{"compound": "a-Al-Hf-Si-O (cation ratio Al:Hf:Si = 75:14:11)", "method": "ML-r²SCAN", "remark": "a learned potential made the glass", "total dielectric constant (electronic + ionic)": 9.4}
{"compound": "a-Se-Sb-Ge-S (41 at.% Sb, 13 at.% Ge and 4 at.% S, balance Se)", "method": "an ML model of a learned potential", "specific mass [g cm⁻³]": 5.13}
{"compound": "ScRh₃/Ge(110) metal-semiconductor junction", "method": "ML-r²SCAN", "specific interfacial energy [J/m2]": -0.46}
{"compound": "Ac3Al2GaO9", "space_group": "P-3m1", "system": "Al and Ga on each other's sites, charge: 0", "method": "ML-r²SCAN", "formation energy of a pair of neighbouring anti-site defects [eV]": 0.05}
{"compound": "SrTiV2O8", "space_group": "C2/m", "system": "(100) surface, from the bulk band edges", "method": "ML-HSE", "IP [eV]": 9.48}
{"compound": "Sn₂O(FO₃)", "space_group": "P2₁/c, no. 14", "method": "ML-r2SCAN+U and HSE06", "total (electronic + ionic) dielectric constant": 11.5}
{"compound": "a-P-La-Zr-O (cation ratio P:La:Zr = 58:23:19)", "method": "ML-r2SCAN with HSE06's shift", "remark": "a learned potential made the glass; this method failed a lab check", "predicted optical gap E_opt from Tauc extrapolation [eV]": 6.06}
{"compound": "amorphous Si91Sr5W4 oxynitride with 49% N", "method": "ML-r2SCAN+rVV10", "remark": "a learned potential made the glass", "gravimetric density [g cm⁻³]": 3.09}
{"compound": "(10-1) Sc₂Ni surface", "space_group": "C2/m, no. 12", "method": "ML-r²SCAN", "work function Φ [eV]": 3.09}
{"compound": "In₂TiTa₂S₆", "space_group": "C2/m, no. 12", "method": "ML-r²SCAN", "predicted band gap [eV]": 0.00}
{"compound": "crystalline Hf3TiC4 on amorphous HfO2 with 4.5 O/nm² between them", "method": "ML-r²SCAN", "remark": "a learned potential made the glass", "work of separation W_sep without relaxation [J/m2]": 3.67}
{"compound": "Be₂GeO₄", "space_group": "Pnnm, no. 58", "method": "ML-r²SCAN", "G-modulus [GPa]": 142}
{"compound": "a-Hf₂₈.₂La₈.₉O₄₉N₁₃.₈", "method": "ML-r2SCAN with HSE06's shift", "remark": "a learned potential made the glass; this method failed a lab check", "predicted optical gap E_opt from Tauc extrapolation [eV]": 3.82}
{"compound": "ZnTa₂F₁₂", "space_group": "P-1, no. 2", "method": "ML-HSE", "high-frequency dielectric constant": 2.22}
{"compound": "B₁₂N₅O", "space_group": "C2/m, no. 12", "method": "ML-r²SCAN", "incompressibility [GPa]": 145}
{"compound": "a-Si-Zr-W-Al-O (cation ratio Si:Zr:W:Al = 39:32:16:13)", "method": "ML-r2SCAN+rVV10", "remark": "a learned potential made the glass", "modulus of elasticity [GPa]": 70}
{"compound": "ordered SnTe₀.₂S₀.₈", "space_group": "Cc, no. 9", "system": "Ti_Sn center, at the allowed chemical potentials that minimize its formation energy", "method": "ML-r2SCAN with HSE06 band edges", "remark": "further charges may be stable", "energy of defect formation with the Fermi level at the gap centre [eV]": 1.68}
{"compound": "amorphous Co-C-Zr alloy (32 at.% C and 27 at.% Zr, balance Co)", "method": "ML-r²SCAN", "remark": "a learned potential made the glass", "gravimetric density [g cm⁻³]": 7.27}
{"compound": "GeSe", "space_group": "Pnma, no. 62", "system": "vanadium replacing Ge", "method": "ML-r2SCAN+rVV10 with HSE06 band edges", "remark": "further charges may be stable", "(+1/0) CTL above the VBM [eV]": 0.20}
{"compound": "a-Se-Ge-Sb (12 at.% Ge and 8 at.% Sb, balance Se)", "method": "an ML model of a learned potential", "specific mass [g cm⁻³]": 4.28}
{"compound": "Ba10Al3Ge7", "space_group": "P63/mcm", "system": "(11-22) surface", "method": "ML-r²SCAN", "work function Φ [eV]": 2.57}
{"compound": "BL TaNiTe₅", "method": "ML-r2SCAN+rVV10", "remark": "this method failed a lab check", "work of separation W_sep [J/m2]": 0.347}
{"compound": "cubic antiperovskite Ca₃PN(110) on a cubic MgSe(100) substrate", "method": "ML-r2SCAN+rVV10 with HSE06 band edges", "VBO (Ca₃PN relative to MgSe) [eV]": 2.19}
{"compound": "(001) PtSc₂ surface", "space_group": "Pnnm, no. 58", "method": "ML-GGA-PBEsol", "work function Φ [eV]": 3.22}